Estimates for ideal, clean interfaces

When hexagonal Mo$_{2}$GaC (10$\bar{1}$2) on a hcp Tl (0001) substrate is calculated with ML-predicted r2SCAN+rVV10, the work of separation (WoS) is 1.69 J m⁻².
We ran ML-predicted r2SCAN+rVV10 on tetragonal Tb$_{2}$O$_{2}$Te (103) on a cubic CuBr (110) substrate and found that its work of separation (WoS) is 0.76 J m⁻².
When hexagonal Sc$_{2}$O$_{2}$S (0001) on a palmierite-type Ba$_{3}$P$_{2}$O$_{8}$ (0001) substrate is calculated with ML-predicted r2SCAN+rVV10, the work of separation (WoS) is 0.4 J m⁻².
We ran ML-predicted r2SCAN+rVV10 on Cmce CoGe2(201) on P63/mmc Nb4AlC3(0001) and found that its work of separation (WoS) is 4.21 J m⁻².
We ran ML-predicted r2SCAN+rVV10 on tetragonal Ag$_{4}$SiO$_{4}$ (110) on an orthorhombic BeSiN$_{2}$ (010) substrate and found that its work of separation (WoS) is 1.91 J m⁻².
We ran ML-predicted r2SCAN+rVV10 on bcc Cr (100) on a cubic ZnSe (110) substrate (remark: this method failed a lab check: work of separation) and found that its work of separation (WoS) is 1.36 J m⁻².
When P-6m2 WC(10-10) on Fd-3m C(110) is calculated with ML-predicted r2SCAN+rVV10 (remark: this method failed a lab check: work of separation), the work of separation (WoS) is 3.69 J m⁻².
We ran ML-predicted r2SCAN+rVV10 on rhombohedral KLaTe$_{2}$ (0001) on an α-BaCu$_{2}$S$_{2}$ (001) substrate and found that its work of separation (WoS) is 0.74 J m⁻².
We ran ML-predicted r2SCAN+rVV10 on fcc Ag (100) on a cubic ZnAl$_{2}$O$_{4}$ (100) substrate (remark: this method failed a lab check: work of separation) and found that its work of separation (WoS) is 1.09 J m⁻².
When P4/mmm TaRu(101) on C2/m TaSb2(20-1) is calculated with ML-predicted r2SCAN+rVV10, the work of separation (WoS) is 3.02 J m⁻².
We ran ML-predicted r2SCAN+rVV10 on tetragonal Ti$_{5}$Te$_{4}$ (110) on a hexagonal SrAgP (10$\bar{1}$2) substrate (remark: this method failed a lab check: work of separation) and found that its work of separation (WoS) is 0.88 J m⁻².
We ran ML-predicted r2SCAN+rVV10 on P63/mmc Lu(10-10) on P4/mmm TiAl(110) and found that its work of separation (WoS) is 2.72 J m⁻².
When cubic ScPt (110) on a monoclinic Nb$_{2}$Se (001) substrate is calculated with ML-predicted r2SCAN+rVV10, the work of separation (WoS) is 1.64 J m⁻².
We ran ML-predicted r2SCAN+rVV10 on bcc Li (100) on an orthorhombic CaTiO$_{3}$ (010) substrate (remark: this method failed a lab check: work of separation) and found that its work of separation (WoS) is 1.84 J m⁻².
We ran ML-predicted r2SCAN+rVV10 on CrB-type NiB (010) on a cubic PbSe (100) substrate (remark: this method failed a lab check: work of separation) and found that its work of separation (WoS) is 0.96 J m⁻².
We ran ML-predicted r2SCAN+rVV10 on monoclinic TaSb$_{2}$ (001) on a tetragonal CoPt (101) substrate and found that its work of separation (WoS) is 3.64 J m⁻².